formula & space group & system & functional & remark & result \\
\hline
ScZn$_{3}$In$_{2}$Pt$_{6}$ & Amm2 & - & ML-DFT (r2SCAN) & - & bulk modulus K 165 GPa \\
Y$_{7}$Bi$_{3}$O$_{10}$Br$_{10}$ & Pm & - & ML-DFT (r2SCAN) & - & electronic dielectric permittivity ε$_{el}$ (r2SCAN meta-GGA) 4.2 \\
interface between Re (0001) and berlinite-type GaPO$_{4}$ (01$\bar{1}$2) & - & - & ML-r2SCAN+rVV10 with HSE06 band edges & - & electron barrier height 2.6 eV \\
In$_{0.875}$Al$_{0.125}$As$_{0.5}$P$_{0.5}$/AlAs heterojunction, strained to Si$_{0.25}$Ge$_{0.75}$ (110) & - & - & ML-HSE06 + SOC & this method failed a lab check & CBO (AlAs − In$_{0.875}$Al$_{0.125}$As$_{0.5}$P$_{0.5}$) 0.3 eV \\
SrNiPtP & P3 & - & ML-DFT (r2SCAN) & - & formation energy from the elements -0.9 eV per atom \\
Rh(111) on Ca-ended CaZrO3(010) (orthorhombic perovskite structure) & - & - & ML-r2SCAN+rVV10 with HSE06 band edges & - & electron barrier height 2.4 eV \\
Sr$_{2}$VAsO$_{7}$ & C2/c & - & ML-DFT (r2SCAN) & - & predicted band-gap energy 3.8 eV \\
amorphous Al37Si35Sc28 oxide & - & - & an ML model of a learned potential & - & mass per unit volume 2.9 g/cc \\
Li$_{3}$Au$_{3}$Sn$_{2}$ & R3m & - & ML-DFT (r2SCAN) & - & predicted band-gap energy 0.0 eV \\
ordered GeTe$_{0.75}$Se$_{0.25}$ & P$\bar{1}$ & substitutional Bi impurity at the Se site (BiSe) & ML-hybrid DFT (HSE06) & further charges may be stable & E(−/0) - E$_{VBM}$ 0.0 eV \\
Sr$_{2}$GeP$_{2}$ & R3 & (10$\bar{1}$7) surface plane, from the bulk band edges & ML-hybrid DFT (HSE06) & - & E$_{vac}$ − E$_{VBM}$ 3.5 eV \\
amorphous Mn47B49Ti4 & - & - & ML-DFT (r2SCAN) & a learned potential made the glass & formation energy E$_{f}$ -0.1 eV per atom \\
RbPrCdTe$_{3}$ & Cmcm & - & ML-DFT (r2SCAN) & - & bulk modulus K 17 GPa \\
InGaSb (In fraction 0.3125)/AlGaSb (Al fraction 0.125) heterojunction, strained to InP (001) & - & - & ML-HSE06 + SOC & this method failed a lab check & VBO (In$_{0.3125}$Ga$_{0.6875}$Sb − Al$_{0.125}$Ga$_{0.875}$Sb) 0.2 eV \\
Sr$_{5}$Tb$_{4}$Lu$_{6}$Se$_{20}$ & I$\bar{4}$3m & - & ML-r2SCAN+rVV10 & - & hole effective mass 1.0 m₀ \\
MnFeTc$_{2}$O$_{6}$ & P1 & - & ML-r2SCAN+U & - & hole effective mass 7 m₀ \\
Sc$_{5}$PSe$_{4}$ & Immm & - & ML-DFT-PBEsol & - & electron-phonon resistivity at 300 K 32 micro-ohm cm \\
Si$_{0.15625}$Ge$_{0.8125}$Sn$_{0.03125}$/GaAsSb (Sb fraction 0.75) heterojunction, strained to GaAs (001) & - & - & ML-HSE06 + SOC & this method failed a lab check & CBO (GaAs$_{0.25}$Sb$_{0.75}$ − Si$_{0.15625}$Ge$_{0.8125}$Sn$_{0.03125}$) 0.1 eV \\
LiGaTe$_{2}$ & Pna2$_{1}$ & neutral Ga vacancy (VGa), Ga-rich chemical potentials & ML-r2SCAN+rVV10 & - & defect formation energy 3.1 eV \\
ordered Sr$_{0.5}$Ca$_{0.5}$Br$_{2}$ & Pnma & - & ML-hybrid DFT (HSE06) & - & predicted band-gap energy 5.6 eV \\
Mn$_{2}$O$_{3}$ & R$\bar{3}$ & (0001) surface plane & ML-r2SCAN+U & - & E$_{vac}$ − E$_{VBM}$ 4.6 eV \\
Pb(111) on OsB2(210) (ruthenium diboride structure) & - & - & ML-r2SCAN+rVV10 & this method failed a lab check & interfacial work of separation 1.6 J/m^2 \\
YGa$_{2}$BO$_{6}$ & C2/c & O diffusing interstitially, ion charge: -2, path: the easiest & ML-r2SCAN on a learned potential's paths & - & migration energy barrier 0.8 eV \\
non-crystalline S$_{66}$Sb$_{34}$ & - & - & an ML model of a learned potential & - & mass per unit volume 3.9 g/cc \\
Pm-3n V3Sn(111) on R-3m BaNiF6(10-10) & - & - & ML-r2SCAN+rVV10 & this method failed a lab check & interfacial work of separation 4.7 J/m^2 \\
ScPtSi$_{2}$ & Pnma & (111) surface plane & ML-DFT (r2SCAN) & - & surface energy σ 1.5 J/m^2 \\
non-crystalline Ge$_{45}$Se$_{31}$Te$_{24}$ & - & - & ML-r2SCAN with HSE06's shift & a learned potential made the glass; this method failed a lab check & predicted band gap energy by the Tauc method 0.6 eV \\
tetragonal Fe5ZnB2(001) & I4/mcm, #140 & - & ML-DFT (r2SCAN) & - & WF 4.3 eV \\
Mo$_{6}$Ru$_{3}$Rh$_{3}$C$_{2}$ & Fd$\bar{3}$m & - & ML-r2SCAN+rVV10 & - & predicted band-gap energy 0.0 eV \\
non-crystalline Mg$_{0.62}$Bi$_{0.38}$O$_{1.1}$N$_{0.06}$ & - & - & ML-r2SCAN with HSE06's shift & a learned potential made the glass; this method failed a lab check & predicted band gap energy by the Tauc method 3.1 eV \\
Te & R$\bar{3}$ & N on a lattice site (NTe) & ML-DD-RSH-CAM & further charges may be stable & E(−/0) - E$_{VBM}$ 0.0 eV \\
In0.9375Al0.0625Sb/In0.5625Ga0.4375Sb on InAs(001) & - & - & ML-HSE06 + SOC & this method failed a lab check & CBO (In$_{0.5625}$Ga$_{0.4375}$Sb − In$_{0.9375}$Al$_{0.0625}$Sb) 0.0 eV \\